Machine-learning estimates, not calculations

Crystal  Space group  Case  Functional  Result
GeO2  P42/mnm  interstitial Ga atom, q = +1, rutile  surrogate r2SCAN  migration barrier 0.51 eV
HfSiO4  I41/amd  In on Hf's site next to Zr on Si's site  ML-HSE06  binding energy (positive if they attract) (Fermi level at mid-gap) 0.14 eV
germanium  -  Cl on the Ge site paired with N at a Ge site  surrogate HSE06  binding energy (positive if they attract) (Cl_Ge(+2) + N_Ge(0) → Cl_Ge–N_Ge(+2)) 2.75 eV
Hf0.5Zr0.5O2 in hafnia's polar orthorhombic form, with Hf and Zr in alternate (001) planes  -  Si at a site normally held by Zr as a nearest neighbour of an extra Mn atom between lattice sites  ML-predicted HSE06  binding energy (attraction positive) for Si_Zr(-1) + Mn_i(-1) → Si_Zr–Mn_i(-2) 0.99 eV